Estimates for ideal, clean interfaces

[surrogate r2SCAN+rVV10] ZrN(100)/BaSnO3(110) stack (remark: this method failed a lab check: work of separation): ideal work of separation (W_sep) = 2.77 J m-2
[surrogate r2SCAN+rVV10] Pnnm CuSe2(010) on Pmc21 AlGaN2(100) [wurtzite (11-20)] (remark: this method failed a lab check: work of separation): ideal work of separation (W_sep) = 0.62 J m-2
[surrogate r2SCAN+rVV10] P21/m ZrTe3(001) on F-43m CdTe(110) (remark: this method failed a lab check: work of separation): ideal work of separation (W_sep) = 0.21 J m-2
[surrogate r2SCAN+rVV10] Pb(111) on a BN(0001) (layered boron nitride structure) substrate (remark: this method failed its lab check): separation work = 0.32 J m-2
[surrogate r2SCAN+rVV10] NdB3O6(10-1)/Pb2OClF(010) stack: ideal work of separation (W_sep) = 0.38 J m-2
[surrogate r2SCAN+rVV10] Ti2GaN(0001)/Cu2ZnSnS4(001) stack (remark: this method failed a lab check: work of separation): ideal work of separation (W_sep) = 3.88 J m-2
[surrogate r2SCAN+rVV10] NbAs(101)/CaBr2(010) stack (remark: this method failed a lab check: work of separation): ideal work of separation (W_sep) = 0.64 J m-2
[surrogate r2SCAN+rVV10] F-43m BN(110) on Pmn21 Cu3AsS4(010): ideal work of separation (W_sep) = 0.45 J m-2